According to ML-r²SCAN, BaSrRuIO$_6$ (10$\bar{1}$0) in #159 has an E$_{vac}$ − E$_{VBM}$ of 3.8 eV.
According to ML-r²SCAN+rVV10, Ni$_2$HgF$_{12}$ in #2 has an average electron effective mass of 5 m_e.
At the ML-r²SCAN+U and HSE06 level, Co$_2$Sr$_2$O$_5$ in #2 shows a static relative permittivity of 17.
At the ML-r²SCAN level, In2GeTe3 in Imm2 shows a predicted VBM–CBM gap of 0.0 eV.